Estimates, from a fitted model

# ML-estimated Debye temperature [kelvin]; ML-estimated volume per atom [Å³]; ML-estimated fusion temperature [K]; ML-estimated linear thermal expansion coefficient [10⁻⁶/K]; ML-estimated thermal conductivity [W/(cm K)]
Rh₁₅S₁₅V₂: 346 15.59 1385 9.0 0.0356
HoPt₁.₆₄Zn₀.₃₆ (Pnma): 246 18.62 1948 11.4 0.174
DyFe₀.₉₅Al₂.₀₅: 348 17.63 1451 12.6 0.069
BaClPZn: 282 25.0 1372 17.5 0.0158
As₂Hf₂Rb: 217 24.8 1973 15.8 0.072
Ho₀.₂₂Lu₀.₇₈S: 255 19.48 2453 12.3 0.244
Si₆TmV₆: 630 14.10 1999 9.1 0.094
B₂CEuNi₂: 430 11.38 1774 9.4 0.219